{"formula": "Br6 Ca6 N7 P3", "sg": "No. 5", "xc": "ML-HSE06", "high-frequency dielectric constant ε∞": 3.58}
{"formula": "Ga2 O6 Sr3", "sg": "No. 148", "xc": "ML-r2SCAN and HSE06", "high-frequency dielectric constant ε∞": 3.11}
{"formula": "TlCuTe", "sg": "Im-3", "xc": "ML-HSE06", "high-frequency dielectric constant ε∞": 17.2}
{"formula": "Cr2 Fe1 O8 Tl1", "sg": "No. 12", "xc": "ML-PBEsol+U", "high-frequency dielectric constant ε∞": 4.81}
{"formula": "Ba3Sr3Mg2O8", "sg": "P4/mmm", "xc": "ML-HSE06", "high-frequency dielectric constant ε∞": 3.50}
{"formula": "W2Si3O12", "sg": "R-3c", "xc": "ML-r2SCAN", "high-frequency dielectric constant ε∞": 3.44}
{"formula": "MnScO3", "sg": "P21", "xc": "ML-r2SCAN", "r2SCAN electronic dielectric constant": 5.90}
{"formula": "In2 Se1 Te2", "sg": "No. 109", "xc": "ML-r2SCAN", "r2SCAN electronic dielectric constant": 6.03}